A fitted model's guesses for materials that may not exist (not calculations):

When ordered Ti3Ni3Ge2As0.5P0.5 in P-62m is calculated with ML-r²SCAN, the formation energy with SOC is -0.75 eV/atom.